Surrogate-model predictions

| crystal | theory | remark | work of separation W_sep [J m-2] |
|---|---|---|---|
| Co(0001) (P63/mmc)/NdN(100) (Fm-3m) junction | estimated r²SCAN+rVV10 | this method failed a lab check: work of separation | 2.01 |
| K2PtCl4(001) (P4/mmm)/BAs(110) (F-43m) junction | estimated r²SCAN+rVV10 | - | 0.17 |
| W(110) (Im-3m)/Mo(111) (Im-3m) junction | estimated r²SCAN+rVV10 | - | 4.93 |
| P-6m2 MoP(0001) on I-4 Zr3Te(101) | estimated r²SCAN+rVV10 | - | 3.6 |
| Sr2TiO4(001) (I4/mmm)/RbF(100) (Fm-3m) junction | estimated r²SCAN+rVV10 | - | 0.96 |
| MoO2(100) (P42/mnm)/NbSi2(10-10) (P6222) junction | estimated r²SCAN+rVV10 | - | 2.38 |
| P63/mmc C(0001) on Fm-3m GeTe(100) | estimated r²SCAN+rVV10 | this method failed a lab check: work of separation | 0.3 |
| Cu2GeTe3(010) (Imm2)/SnF3(111) (Fm-3m) junction | estimated r²SCAN+rVV10 | this method failed a lab check: work of separation | 0.2 |
| Ni3Sn4(20-1) (C2/m)/Mo3Te4(11-20) (R-3) junction | estimated r²SCAN+rVV10 | - | 0.91 |
| P4/nmm BiOF(001) on P-4m2 AlInAs2(001) [zincblende (100)] | estimated r²SCAN+rVV10 | - | 0.44 |
| Ni3Se2(01-12) (R32)/BaPbO3(121) (Imma) junction | estimated r²SCAN+rVV10 | this method failed a lab check: work of separation | 1.08 |
| Fd-3m LiZn(110) on Pnnm RuSb2(010) | estimated r²SCAN+rVV10 | this method failed a lab check: work of separation | 1.67 |
| Fm-3m Ag(100) on P6/mmm ZrB2(10-11) | estimated r²SCAN+rVV10 | - | 2.38 |
| TiSb2(101) (I4/mcm)/GdSb(100) (Fm-3m) junction | estimated r²SCAN+rVV10 | - | 1.43 |
| Pbam Y4C5(100) on Pnma PtGe(011) | estimated r²SCAN+rVV10 | - | 2.27 |
| W(100) (Im-3m)/PrMg2(100) (Fd-3m) junction | estimated r²SCAN+rVV10 | - | 3.48 |
| I41md NbAs(101) on I41/amd MoB(001) | estimated r²SCAN+rVV10 | - | 3.22 |
| Pm-3m YMg(100) on P63/mmc Be(0001) | estimated r²SCAN+rVV10 | - | 2.7 |
| P-3m1 Co2AlSi2(0001) on I-42d CuInS2(110) | estimated r²SCAN+rVV10 | this method failed a lab check: work of separation | 1.14 |
| Ta2C(0001) (P-3m1)/Nb3Sn(110) (Pm-3n) junction | estimated r²SCAN+rVV10 | - | 4.7 |
| AlF3(11−20) (rhombohedral trifluoride type)–Au(001) interface | estimated r²SCAN+rVV10 | this method failed a lab check: a work of adhesion's change between two substrates | 0.29 |
| PdTe(0001) (P63/mmc)/CuBSe2(110) (I-42d) junction | estimated r²SCAN+rVV10 | this method failed a lab check: work of separation | 0.93 |
| PtSe2(0001) (P-3m1)/YNiSb(110) (F-43m) junction | estimated r²SCAN+rVV10 | this method failed a lab check: work of separation | 1.2 |
| Na2O(111) (antifluorite type)–Ce(111) interface | estimated r²SCAN+rVV10 | this method failed a lab check: a work of adhesion's change between two substrates | 0.98 |
| Pm-3m NbRh3(110) on P21/m MoTe2(001) | estimated r²SCAN+rVV10 | - | 1.84 |
| NbAu2(10-10) (P6/mmm)/NdNbO4(010) (C2/c) junction | estimated r²SCAN+rVV10 | this method failed a lab check: work of separation | 1.97 |
| ScSb(100) (Fm-3m)/CdZnTe2(001) (P-4m2) [zincblende (100)] junction | estimated r²SCAN+rVV10 | this method failed a lab check: work of separation | 0.47 |
| LaRh(010) (Cmcm)/NbRh3(110) (Pm-3m) junction | estimated r²SCAN+rVV10 | - | 3.31 |
| In(110) (I4/mmm)/Mg2Si(110) (Fm-3m) junction | estimated r²SCAN+rVV10 | this method failed a lab check: work of separation | 0.99 |
| TlAgTe(001) (Pnma)/Na3As(10-10) (P63/mmc) junction | estimated r²SCAN+rVV10 | - | 0.8 |
| Cmcm YGe3(021) on P63/mmc Ti(0001) | estimated r²SCAN+rVV10 | - | 3.35 |
| Pt(110) (Fm-3m)/TiS3(10-1) (P21/m) junction | estimated r²SCAN+rVV10 | this method failed a lab check: work of separation | 1.99 |